Properties predicted by machine learning for possibly hypothetical materials:

Calculations on carbon incorporated on the phosphorus sublattice (C_P) in ordered InAs0.25P0.75 (P-43m, no. 215) with ML-HSE06 hybrid DFT (remark: further charges may be stable) yield a (−/0) charge transition level above the VBM of 0.04 eV.
Calculations on beta-YF3-type F3Sm with ML-r2SCAN meta-GGA (remark: 4f levels left out) yield a predicted bandgap of 7.71 eV.